# ML estimates for materials that may not exist

HfZr6SnO16 (Cc) by ML-r²SCAN+U -> ΔH_f -3.55 eV/atom
Zr6Nb2GeBi3 (I4/mmm) by ML-DFT-r2SCAN -> ΔH_f -0.44 eV/atom